Crystal & Symmetry & System & Method & Remark & Result \\
\hline
cubic Y$_4$SiSe$_3$ & Pm-3m & - & ML-HSE06 hybrid DFT & - & predicted E$_{gap}$ 0.00 eV \\
VAg2Bi4CO11 & P4/mmm & - & ML-r2SCAN meta-GGA & - & mean linear CTE at 300 K 11.0 10⁻⁶/K \\
tetragonal Bi$_2$O$_2$Te & I4/mmm & oxygen-site nitrogen (N$_{\mathrm{O}}$) & an ML model of the study of a defect (r²SCAN, against HSE06's band edges) & further charges may be stable & ΔE$_f$ of the defect at midgap under optimal growth conditions for its formation 2.29 eV \\
SiTaO$_x$N$_y$ glass (Si:Ta = 57:43, O:N = 90:10) & - & - & ML-r2SCAN meta-GGA & a learned potential made the glass & E$_{form}$ -2.70 eV atom⁻¹ \\
orthorhombic Rb$_2$Nb$_2$TeWO$_{12}$ & Ima2 & - & ML-r2SCAN meta-GGA & without LO-TO splitting & highest Γ-point phonon frequency 942 cm-1 \\
BeSiN2 & Pmc21 & - & ML-HSE06 hybrid DFT & - & formation energy per atom -1.31 eV atom⁻¹ \\
monoclinic AgBi$_2$NbO$_6$ & P2$_1$/c & calculated at 300 K & ML-r²SCAN+U & - & lattice thermal conductivity κ$_l$ in the absence of isotopic disorder 1.24 W m⁻¹ K⁻¹ \\
In$_{0.8}$Ga$_{0.15}$Si$_{0.05}$O$_{1.525}$ glass & - & - & ML-r2SCAN meta-GGA & a learned potential made the glass & static dielectric constant 15.0 \\
(10-14) rhombohedral Zr$_7$CuC$_6$ surface & R-3 & - & ML-r2SCAN meta-GGA & - & E$_{vac}$ − E$_F$ 3.49 eV \\
α-Pt$_2$Si(112) deposited on orthorhombic TiSi(001) & - & - & ML-r²SCAN+rVV10 & this method failed a lab check & work per unit area to separate the interface into two free surfaces 3.09 J/m² \\
amorphous Ti54Fe46 oxide & - & - & ML-r²SCAN with HSE06's shift & a learned potential made the glass; this method failed a lab check & predicted Tauc gap 3.90 eV \\
C20H22N2NiO10P2 & P-1 & - & ML-r²SCAN+rVV10 & - & predicted E$_{gap}$ 2.29 eV \\
Si$_{0.625}$Ge$_{0.25}$Sn$_{0.125}$/Sn heterojunction (substrate: GaAs(001)) & - & - & ML-HSE06+SOC & this method failed a lab check & VBO (Si$_{0.625}$Ge$_{0.25}$Sn$_{0.125}$ relative to Sn) -0.40 eV \\
monoclinic Ga$_4$O$_3$(AsO$_4$)$_2$ & C2 & - & ML-r2SCAN meta-GGA & - & ε(0) 7.6 \\
fcc Cu(100)/orthorhombic FeP$_2$(001) Schottky contact & - & - & ML-r²SCAN+rVV10 with HSE06 band edges & this method failed a lab check & electron barrier height 0.86 eV \\
(221) monoclinic Ta$_3$Nb$_5$Mn$_4$ surface & C2/m & - & ML-r2SCAN meta-GGA & - & E$_{vac}$ − E$_F$ 4.36 eV \\
AlGaSn2F14 & P2/m & - & ML-HSE06 hybrid DFT & - & high-frequency dielectric constant ε$_∞$ 2.11 \\
Al$_{0.5625}$Ga$_{0.4375}$As$_{0.9375}$P$_{0.0625}$/InAs heterojunction (substrate: AlP(001)) & - & - & ML-HSE06+SOC & this method failed a lab check & CBO (InAs relative to Al$_{0.5625}$Ga$_{0.4375}$As$_{0.9375}$P$_{0.0625}$) -0.78 eV \\
orthorhombic BaSc$_2$Se$_4$ & Pnma & scandium self-interstitial (Sc$_{\mathrm{i}}$), in the growth regime where the defect forms most readily & ML-r²SCAN with HSE06 band edges & further charges may be stable & defect formation energy at mid-gap 1.01 eV \\
bcc Mo(100) deposited on PbFCl-type LaSF(001) & - & - & ML-r²SCAN+rVV10 & this method failed a lab check & work per unit area to separate the interface into two free surfaces 1.99 J/m² \\
orthorhombic BaZrS$_3$ & Pnma & - & ML-HSE06 hybrid DFT & - & high-frequency dielectric constant ε$_∞$ 7.45 \\
a-Er$_{0.5}$Ga$_{0.5}$O$_{0.91}$N$_{0.39}$/GaN stack & - & - & ML-r²SCAN with hybrid band edges & a learned potential made the glass; this method failed a lab check; 4f levels left out & CBO (Er$_{0.5}$Ga$_{0.5}$O$_{0.91}$N$_{0.39}$ relative to GaN) 0.67 eV \\
amorphous Ta68Zr24Ba8 oxide & - & - & ML-r²SCAN with HSE06's shift & a learned potential made the glass; this method failed a lab check & predicted Tauc gap 4.77 eV \\
tetragonal Ba$_2$Pt & I4/mmm & - & ML-r²SCAN+rVV10 & - & intraband plasma frequency 2.62 eV \\